Source of all values: a machine-learned model estimating the named method's output, not calculations or measurements. Some random noise has been added.

Entry for interstitial hydrogen trapped by a vacant site bordered by three P in substitutional positions in diamond-cubic Ge (Fd-3m) (remark: all defects neutral): ML-estimated HSE06 interstitial trapping energy = about 2.5 eV.
ML-estimated HSE06 pairing energy (energy released on pairing) for neutral pair from neutral constituents for Ba on Si's site next to Ni on Ge's site in zinc-blende SiGe (F-43m, an ordered alloy): 1.63 eV.
For reference, the ML-estimated HSE06 binding energy of the complex for neutral defects (positive means attraction) for Al on Sn's site next to Hf on Sn's site in rutile SnO2 (P42/mnm) is 0.3 eV.
Entry for boron on the Si sublattice at the interface of a-Ta0.6Si0.4O2.3 on Si (001) (remark: an idealized interface; a learned potential made the glass): ML-estimated r2SCAN segregation energy (energy change on moving the dopant from inside the semiconductor to its most stable interface site) = -0.2 eV.
Next is the Zn_i defect at the buried interface of ScCu2Ga (relaxed from COD 1524876)-covered Ge (001) (remark: an idealized interface), where ML-estimated r2SCAN puts the energy of segregation (dopant at the optimal interface site minus dopant in the semiconductor) at -2.3 eV.
We consider TiAl (101) on HfO2 (210) (polar orthorhombic hafnia structure) with 9.6e14 oxygen atoms per square centimetre where the two meet (remark: not checked against measurements), for which the ML-estimated r2SCAN relaxed separation work (lower of the values for leaving the impurity on the film or on the substrate) is about 0.83 J/m^2.
Based on ML-estimated HSE06, the binding energy Eb (neutral pair from neutral constituents, positive means attraction) for a pair made of a substitutional boron impurity at the germanium site and iron in an interstitial position (B_Ge–Fe_i) in zinc blende Si0.5Ge0.5 (F-43m, chemically ordered alloy) is estimated at about 1.20 eV.
With ML-estimated HSE06, the association energy (neutral defects, energy cost of separating the pair) for Al on Zn's site next to interstitial Cu in ZnTe (F-43m) is 0.51 eV.
When a vacancy of Ti next to interstitial Na in anatase TiO2 (I41/amd) is treated with ML-estimated HSE06, the E_b (neutral pair from neutral constituents, positive means attraction) is about 4.7 eV.
For Ni (111) on RuO2 (100) (rutile structure) with sulfur impurities at 1.3e15 cm⁻² where the two meet (remark: this method has passed no lab check, and failed one on pairs that react), the work of separation at the ML-estimated r²SCAN+rVV10 level of theory is 0.56 J/m^2.
